| compound | symmetry | case | method | remark | result |
|---|---|---|---|---|---|
| (011) Sr₃Al₂As₄ surface | Pnma | from the bulk band edges | ML-r²SCAN+rVV10 | - | E_vac − E_VBM 3.5 eV |
| FeP₂ | Pnnm | - | ML-r2SCAN | - | optical dielectric constant 19 |
| CuPd₃O₆ | P1 | - | ML-r²SCAN+U | - | hole effective mass mh* 3 m0 |
| Ca₄Ni₃CoGe₈O₂₄ | P2 | - | ML-r²SCAN+U | - | estimated band gap Eg 2.7 eV |
| Cu₆Hg₃As₄S₁₂ | R3 | nitrogen dopant on a sulfur site (N_S), at the chemical potential limit most favorable to the defect | ML-r²SCAN with HSE06 band edges | further charges may be stable | defect formation energy at mid-gap 2.6 eV |
| Sc₃SbS₃ | I4₁32 | interstitial antimony (Sbᵢ) | ML-r²SCAN+rVV10 with HSE06 band edges | further charges may be stable | trap level Et − Ev (0/−) 0.4 eV |
| a-Ta₀.₆Si₀.₂₉Zr₀.₀₇Sn₀.₀₄Ox | - | - | ML-r2SCAN | a learned potential made the glass | static k value 12 |
| Mg₅Ga₂ in contact with Si(111), with interfacial Te | - | - | ML-r²SCAN with HSE06 band edges | this method failed a lab check | Schottky barrier Φn 0.4 eV |